Surrogate-model predictions

formula	symmetry	system	theory	result
Al2O3	R-3c	Ru migration by the interstitial mechanism, corundum, charge +4	ML-predicted HSE06	migration barrier 4.46 eV
wurtzite gallium mononitride	P63mc, #186	V_Ga–Li_Ga complex	estimated HSE06	binding energy (positive if they attract) (Li_Ga(0) + v_Ga(+1) → Li_Ga–v_Ga(+1)) 1.85 eV